Surrogate-model predictions

estimated r2SCAN+rVV10 gives a film of cubic LaSn3 (111) on tetragonal Pd4Se (100) a W_sep of 3.04 J/m².
estimated r2SCAN+rVV10 predicts that a film of orthorhombic TiSi (001) on rhombohedral GeSb2Te4 (0001) (remark: this method failed a lab check: work of separation) has a W_sep of 0.89 J/m².
estimated r2SCAN+rVV10 predicts that a film of L12 TmIn3 (110) on simple cubic Po (100) has a W_sep of 1.33 J/m².
estimated r2SCAN+rVV10 gives the interface between Na (110) and Pd2Si (10−11) (remark: this method has passed no lab check, and failed one on pairs that react) a W_sep of 1.54 J/m².
estimated r2SCAN+rVV10 predicts that a film of face-centered cubic Pb (110) on NaCl-type NaI (110) (remark: this method failed a lab check: work of separation) has a W_sep of 0.27 J/m².
estimated r2SCAN+rVV10 predicts that a film of orthorhombic LaRh (010) on hexagonal Hf5Ge3 (0001) has a W_sep of 2.23 J/m².
estimated r2SCAN+rVV10 gives a film of orthorhombic NiSi (001) on body-centered cubic Ta (100) a W_sep of 4.72 J/m².
estimated r2SCAN+rVV10 predicts that a film of CaCu5-type YCo5 (11-21) on hexagonal Y5Ge3 (10-10) has a W_sep of 3.12 J/m².
estimated r2SCAN+rVV10 predicts that a film of β-DyH2 (111) on tetragonal Ta3B2 (110) has a W_sep of 2.9 J/m².
estimated r2SCAN+rVV10 gives a film of cubic Mo3Si (100) on orthorhombic NiGe (001) a W_sep of 3.48 J/m².
estimated r2SCAN+rVV10 gives Cmce Ga(111) on Pnma Ir3Si4(100) a W_sep of 2.4 J/m².
estimated r2SCAN+rVV10 predicts that a film of orthorhombic PdSi (111) on hexagonal Ho (10-11) has a W_sep of 3.59 J/m².